According to ML-r2SCAN with HSE06 band edges, Rh2Sn on Ga2AsP(001) (remark: this method failed a lab check) has an electron barrier of 1.16 eV.
At the ML-r2SCAN with HSE06 band edges level, a platinum ditelluride contact to germanium(110) (remark: this method failed a lab check) shows an electron barrier of 0.58 eV.
According to ML-r2SCAN with HSE06 band edges, an YIn contact to beryllium telluride (001) (remark: this method failed a lab check) has an electron barrier of 1.16 eV.
At the ML-r2SCAN with HSE06 band edges level, a barium monogermanide contact to silicon(001) (remark: this method failed a lab check) shows an electron barrier of 0.36 eV.
According to ML-r2SCAN with HSE06 band edges, WNi4 on H-terminated diamond(110) (remark: this method failed a lab check) has an electron barrier of 4.91 eV.
At the ML-r2SCAN with HSE06 band edges level, Ni2Ga3 on Si(110), with segregated Al (remark: this method failed a lab check) shows an electron barrier of 0.52 eV.
According to ML-r2SCAN with HSE06 band edges, a TiPt₃ contact to silicon(111), with Ag segregation (remark: this method failed a lab check) has an electron barrier of 0.70 eV.
According to ML-r2SCAN with HSE06 band edges, a Hf₄CuSi₄ contact to silicon(111), with Al segregation (remark: this method failed a lab check) has an electron barrier of 0.43 eV.
At the ML-r2SCAN with HSE06 band edges level, a gold diantimonide contact to SiGe(110) (remark: this method failed a lab check) shows an electron barrier of 0.79 eV.
According to ML-r2SCAN with HSE06 band edges, a TaPd₃ contact to InGaP₂(001) (remark: this method failed a lab check) has an electron barrier of 0.82 eV.
At the ML-r2SCAN with HSE06 band edges level, NbZn3 on SiGe(110) (remark: this method failed a lab check) shows an electron barrier of 0.59 eV.
At the ML-r2SCAN with HSE06 band edges level, a lanthanum contact to gallium nitride (0001) (remark: this method failed a lab check) shows an electron barrier of 0.54 eV.
According to ML-r2SCAN with HSE06 band edges, a BaSi₆ contact to diamond(001) (remark: this method failed a lab check) has an electron barrier of 4.27 eV.
At the ML-r2SCAN with HSE06 band edges level, Pd on diamond(001) (remark: this method failed a lab check) shows an electron barrier of 4.22 eV.
At the ML-r2SCAN with HSE06 band edges level, an yttrium monoselenide contact to gallium arsenide (110) (remark: this method failed a lab check) shows an electron barrier of 0.77 eV.
According to ML-r2SCAN with HSE06 band edges, Be5Au on c-BN(110) (remark: this method failed a lab check) has an electron barrier of 2.74 eV.